Rough figures, taken from calculations and perturbed at random

approximate HSE06 gives a nearest-neighbor pair of a V_C vacancy and a S_C substitution in 4H-SiC (P63mc) a neutral-state association energy of 3.2 eV.
approximate HSE06 predicts that Al occupying one Hf site adjacent to Mg occupying one Hf site in monoclinic HfO2 (remark: the host may rearrange around Al_Hf–Mg_Hf(0)) has a binding energy (attraction positive) for Al_Hf(0) + Mg_Hf(0) → Al_Hf–Mg_Hf(0) of 1.05 eV.
approximate HSE06 predicts that an extra F atom between lattice sites as a nearest neighbour of Hf substituting for Zr in monoclinic ZrO2 (P21/c) (remark: Hf_Zr–F_i can rearrange into a lower defect; F_i can rearrange into a lower defect) has an energy released by the reaction Hf_Zr(0) + F_i(-1) → Hf_Zr–F_i(-1) of -0.13 eV.
approximate HSE06 predicts that the first-neighbour pair formed by Sr substituting for Hf and N substituting for O in Hf0.5Zr0.5O2 in hafnia's polar orthorhombic form, with Hf and Zr in alternate (001) planes has a binding energy associated with N_O(+3) + Sr_Hf(-2) → N_O–Sr_Hf(+1) of 1.36 eV.